These calculated values have been blurred a little, so none is exact.

This section concerns Ti migration by the interstitial mechanism in SiC (P63mc, 4H, charge +2, unpaired electrons: 2), whose upper bound on the migration barrier (in all three dimensions) in approximate r²SCAN is about 3.4 eV.
According to approximate r²SCAN, the upper bound on the migration barrier (in all three dimensions) for chromium interstitial migration in ordered ferroelectric Hf$_{0.5}$Zr$_{0.5}$O$_{2}$ (Pc, #7, 3+ charge state, unpaired electrons: 3) equals 4.07 eV.
We report the approximate r²SCAN upper bound on the migration barrier (in all three dimensions) for palladium interstitial migration in ordered zincblende In$_{0.5}$Ga$_{0.5}$As (P$\bar{4}$m2, #115, neutral charge state) as 0.6 eV.
We consider ruthenium interstitial migration in polar orthorhombic hafnia (Pca2$_{1}$, #29, 1+ charge state, unpaired electrons: 1), for which the approximate r²SCAN upper bound on the migration barrier (in all three dimensions) is about 4.2 eV.
In approximate r²SCAN, the upper bound on the migration barrier (within the (1 0 0) plane) associated with hydrogen interstitial migration in orthorhombic disilicon dinitride oxide (Cmc2$_{1}$, #36, 1+ charge state) is 1.75 eV.
Next is Cl migration by the interstitial mechanism in TiO2 (P42/mnm, rutile, charge +1), where approximate r²SCAN puts the upper bound on the migration barrier (in all three dimensions) at 0.97 eV.
Estimated upper bound on the migration barrier (within the (1 0 0) plane) for Sn migration by the interstitial mechanism in Al2O3 (C2/m, θ-phase, charge +4) (remark: r2SCAN's barrier changed by +0.51 eV from the smaller supercell to the larger, so it may not be converged in the cell's size; In r2SCAN a form with the displaced host atom further from the guest, or the host further rearranged, lies up to 0.4 eV below the lowest compact form; The r2SCAN search in 100 sites also met a path whose top is at only about 1.6 eV) (approximate r²SCAN): 2.81 eV.
The approximate r²SCAN value of the upper bound on the migration barrier (in all three dimensions) for N migration by the vacancy mechanism in HfO2 (P21/c, monoclinic, on O's site, paired with a vacancy of O, charge -1) is about 3.0 eV.
Based on approximate r²SCAN, the upper bound on the migration barrier (in all three dimensions) for antimony interstitial migration in AlN (aluminum nitride) (1- charge state) (remark: r2SCAN's barrier changed by +0.52 eV from the smaller supercell to the larger, so it may not be converged in the cell's size) is estimated at about 2.33 eV.
This section concerns Mn migration by the interstitial mechanism in HfSiO4 (I41/amd, zircon-type, charge 0, unpaired electrons: 3), whose upper bound on the migration barrier (in all three dimensions) in approximate r²SCAN is 3.1 eV.
Using approximate r²SCAN, we find that the upper bound on the migration barrier (in all three dimensions) for magnesium interstitial migration in rutile stannic oxide (P4$_{2}$/mnm, #136, 2+ charge state) is about 2.30 eV.
Based on approximate r²SCAN, the upper bound on the migration barrier (in all three dimensions) for La migration by the interstitial mechanism in AlN (P63mc, wurtzite, charge +3) (remark: In r2SCAN a form with the displaced host atom further from the guest, or the host further rearranged, lies up to 1.0 eV below the lowest compact form) is estimated at about 1.64 eV.
The approximate r²SCAN number for the upper bound on the migration barrier (in all three dimensions) of sodium interstitial migration in hexagonal lanthana (P$\bar{3}$m1, #164, 1+ charge state) is about 3.17 eV.
In approximate r²SCAN, the upper bound on the migration barrier (in all three dimensions) associated with Co migration by the interstitial mechanism in HfSiO4 (I41/amd, zircon-type, charge 0, unpaired electrons: 1) is about 2.15 eV.
